# Approximate values from a learned model

With ML-r2SCAN meta-GGA, we obtain for the (001) surface of Ca7Zn16SnSb16 (C2/m) an ionization energy of 4.42 eV.
Calculations on amorphous Zr64Nb26Ta10 oxide with ML-r2SCAN+rVV10 (remark: a learned potential made the glass) yield a Young's modulus of 118 GPa.